# Surrogate-model predictions for known or invented materials

ML-r2SCAN meta-GGA predicts that BaRhSbF (P4/nmm, No. 129) has a wavelength (dip in reflectance) of 481 nm.

ML-r2SCAN meta-GGA predicts that Mg5In2Ag2B4Ir3Rh2 (Fmmm, No. 69) has a wavelength (dip in reflectance) of 472 nm.